Compound, Symmetry, Method, Electron density of states mass [m_e]
Cu2NiGeSe4, C2, ML-r2SCAN, 2.46
La3RhTe6, Cmc21, ML-r2SCAN+rVV10, 2.03
HgHfS₂, P3m1, ML-r2SCAN+rVV10, 1.38
CoGa(SbO₄)F, P1̄, ML-r2SCAN, 1.56